Neural-network predictions for possibly hypothetical materials:

ML-r²SCAN gives W2TeFe3 (#71) a perceptual lightness L* of 78.1.

ML-r²SCAN predicts that the neutral V_{Mn} defect in MnCo2Ga3 (#164) has a change in total cell magnetization due to one vacancy of -1.846 Bohr magnetons.

ML-r²SCAN predicts that CsMnP3Se6 (#159) has a vibrational Helmholtz free energy at 100 K of 25.3 meV atom⁻¹.

ML-r²SCAN predicts that Ac4Ga2Cu4SeS3O7 (#2) has a vibrational Helmholtz free energy at 600 K of -130 meV atom⁻¹.